Estimates, from a fitted model

For each compound: ML-estimated second-order elastic constant C11 [GPa]; ML-estimated formation enthalpy [eV/at.]
Nb1.5Ta0.5C0.985 436 -0.63
Yb8C3ClO25 166 -2.6
Pt0.93Au0.07 348 0.04
Ca0.0405Mg0.069Al1.9Fe2.925Si3Ni0.0405O12 300 -2.7
NdBaO3 184 -3.2
cubic Ca2.99Mg0.01Fe1.99Al0.01Si3O12 [Ia-3d] 288 -3.0
Fe0.19Ni0.81 246 -0.08
Ni0.95Cd0.05Br2.87 40.4 -0.58
Yb3Ni4S4 182 -1.3
Mn2.43Fe0.47Ca0.12Al0.99Ga0.99Si3O12 254 -2.8
Fe0.8958Cr0.0471O 242 -1.5
MnIn2 100 -0.08
Be2IrO4 350 -2.1
ScNi2Si2 229 -0.76
Al0.32Co6.32Si0.48W0.88 294 -0.12
AlInCoS4 85 -0.9
Ca3CoSb2O9 228 -2.4
Co3P2O6 165 -1.8
Ni3Si7 212 -0.29
TmHf2P2C 294 -1.4
WNbPt 445 -0.33
YbCo2P2C 315 -0.74
Lu1.4Ir0.6 125 -0.76
Tb2Si2Ag4Se2O13 126 -2.0
Ga0.95Ce0.05 99 -0.16
Li3NaCr2O8 79 -2.1
cubic Sr3Al2(GeO4)3 [Ia-3d] 259 -2.9
Li2PbBr6 27.0 -1.2
TmBr3 40.4 -2.2
tetragonal CsS2 [I-42d] 22.4 -0.8
K0.9Na0.1B5.67 318 -0.16
Ca3MgNb2O9 250 -3.2